Surrogate-model predictions

{"formula": "low quartz (SiO2)", "case": "Li interstitial defect neighboring interstitial O", "xc": "surrogate HSE06 hybrid DFT", "binding energy (positive if they attract) (Li_i(+1) + O_i(0) → Li_i–O_i(+1)) [eV]": 0.24}
{"formula": "monoclinic ZrO2", "sg": "No. 14", "case": "Ca-for-Zr substitution neighboring a Co interstitial defect", "xc": "ML-predicted HSE06 hybrid DFT", "remark": "shallow levels aren't counted", "transition level below conduction band (0/-1) [eV]": 2.04}
{"formula": "wurtzite AlN", "sg": "P63mc", "case": "Fe on Al's site next to W on Al's site", "xc": "estimated HSE06 hybrid DFT", "remark": "shallow levels aren't counted", "transition level above valence band (0/-1) [eV]": 4.34}
{"formula": "monoclinic HfO2", "case": "Mg-for-Hf substitution neighboring a Se-for-O substitution", "xc": "ML-estimated HSE06 hybrid DFT", "binding energy (positive if they attract) (Mg_Hf(0) + Se_O(+6) → Mg_Hf–Se_O(+6)) [eV]": 3.39}
{"formula": "beta-Ga2O3", "sg": "No. 12", "case": "As-for-O substitution neighboring a Cl interstitial defect", "xc": "estimated HSE06 hybrid DFT", "binding energy (positive if they attract) (Fermi level at the host's own trapped hole's level) [eV]": -0.69}
{"formula": "monoclinic InGaZnO4", "sg": "No. 10", "case": "Si-for-In substitution neighboring a vacancy on the Ga sublattice, ordered alloy", "xc": "ML-predicted HSE06 hybrid DFT", "remark": "shallow levels aren't counted", "transition level above valence band (+2/+1) [eV]": 0.16}
{"formula": "rutile GeO2", "case": "Nb-for-Ge substitution neighboring a vacancy on the O sublattice", "xc": "surrogate HSE06 hybrid DFT", "binding energy (positive if they attract) (Nb_Ge(+1) + v_O(+2) → Nb_Ge–v_O(+3)) [eV]": -0.7}
{"formula": "Cu2O", "sg": "Pn-3m", "case": "Zr migration by the interstitial mechanism, cuprite, charge +2", "xc": "surrogate r2SCAN meta-GGA", "migration barrier [eV]": 0.98}
{"formula": "4H-SiC", "case": "Ga-for-Si substitution neighboring a Lu-for-Si substitution", "xc": "surrogate HSE06 hybrid DFT", "binding energy (positive if they attract) (Ga_Si(0) + Lu_Si(0) → Ga_Si–Lu_Si(0)) [eV]": 0.53}
{"formula": "monoclinic HfZrO4", "sg": "No. 7", "case": "Re-for-Zr substitution neighboring interstitial Hf, ordered alloy", "xc": "estimated HSE06 hybrid DFT", "binding energy (positive if they attract) (Re_Zr(+2) + Hf_i(+4) → Re_Zr–Hf_i(+6)) [eV]": -0.72}
{"formula": "diamond-cubic Ge", "case": "interstitial Mn (Mn_i) diffusion, q=+1", "xc": "ML-estimated HSE06 hybrid DFT", "migration barrier [eV]": 0.34}
{"formula": "cassiterite (SnO2)", "case": "Be-for-Sn substitution neighboring a Sb-for-Sn substitution", "xc": "ML-predicted HSE06 hybrid DFT", "remark": "shallow levels aren't counted", "transition level below conduction band (+1/0) [eV]": 2.11}